Surrogate-model predictions

According to ML-estimated r²SCAN+rVV10, Nb₃Se₄ (112̄0) grown on tetragonal zirconia (001) (remark: this method failed a lab check: work of separation) has a work of separation of 0.9 J/m2.
At the ML-estimated r²SCAN+rVV10 level, NaScO₂ (101̄4) grown on hexagonal molybdenum ditelluride (0001) shows a work of separation of 0.4 J/m2.
At the ML-estimated r²SCAN+rVV10 level, gallium (010)/lithium niobate (112̄0) (remark: this method failed a lab check: a work of adhesion's change between two substrates) shows a work of separation of 0.8 J/m2.
According to ML-estimated r²SCAN+rVV10, NdCd (110) grown on hafnium dihydride (112) has a work of separation of 2.1 J/m2.
At the ML-estimated r²SCAN+rVV10 level, holmium monotelluride (100) grown on YGa₂ (101̄1) shows a work of separation of 1.2 J/m2.
According to ML-estimated r²SCAN+rVV10, lithium oxide (111) grown on niobium pentoxide (100) has a work of separation of 1 J/m2.
According to ML-estimated r²SCAN+rVV10, iron diselenide (101) grown on ruthenium diphosphide (101) has a work of separation of 1.9 J/m2.
At the ML-estimated r²SCAN+rVV10 level, P4/mmm CoPt(101) on Fm-3m Pt(111) shows a work of separation of 3.8 J/m2.